{"compound": "AgMg(110) on a GaPO4(01−12) (berlinite structure) substrate", "method": "ML-r2SCAN+rVV10", "remark": "this method failed a lab check", "interfacial cleavage energy [J m⁻²]": 1.3}